Machine-learning estimates, not calculations

- monoclinic hafnium dioxide in P2₁/c, Hᵢ–Ti(Hf) center: surrogate HSE pairing energy for Fermi energy at the conduction band edge (isolated defects minus complex) -0.36 eV
- θ-aluminium oxide, Te(O)–Mn(Al) center: ML-estimated HSE (remark: shallow levels aren't counted) charge-state transition level (2+/3+) referenced to the VBM 0.77 eV
- monoclinic zirconium oxide, Zn(Zr)–Ge(Zr) center: estimated HSE (remark: shallow levels aren't counted) charge-state transition level (2-/0) referenced to the VBM 1.36 eV